Approximate values from a learned model for known or invented materials (not first-principles results).

We ran ML-r²SCAN+rVV10 on KLa12Bi3Sb2P4Se6 (P-1, No. 2) and found that its plasma frequency is 1.86 eV.